Estimates from a network trained on simulations for real and hypothetical materials:

ML-HSE06 predicts that GeBi (P21/m) has a predicted VBM–CBM gap of 0.00 eV. ML-RPBE gives Pd3Ni5 (221) (Cmmm) a DFT (RPBE) adsorption energy for H* of -0.38 eV. ML-r2SCAN+U predicts that V(O2)F3 (P-3) has a predicted VBM–CBM gap of 1.88 eV. an ML model of an optimally tuned hybrid with spin-orbit coupling gives Mg7Zn3CdHg21Se32 (Pmn21) a predicted VBM–CBM gap of 1.01 eV.